Surrogate-model predictions

{"compound": "V₃B₄(001)/TiRu(100)", "method": "estimated r²SCAN+rVV10", "work of separation [J/m²]": 6.88}
{"compound": "ZrTe(10-11)/NiSi(111)", "method": "estimated r²SCAN+rVV10", "work of separation [J/m²]": 2.77}
{"compound": "P4/mmm BaNb4O6(001) on Fm-3m YB12(110)", "method": "estimated r²SCAN+rVV10", "work of separation [J/m²]": 1.58}
{"compound": "P4/mmm MnPt(101) on Cmcm BaPd(010)", "method": "estimated r²SCAN+rVV10", "work of separation [J/m²]": 1.57}